Approximate values from a learned model for materials that may not exist (not simulated directly).

Task: estimate the ML-r2SCAN meta-GGA result for palladium sulfide (PdS) (R3m).
Answer: average interband ε₂ between 800 and 2500 nm 27

Q: What does ML-r2SCAN shifted to the HSE06 gap + SOC give for B1 Bi3 O9 Te1 (P6₃)?
A: The optical anisotropy Δn (589 nm) is 0.03.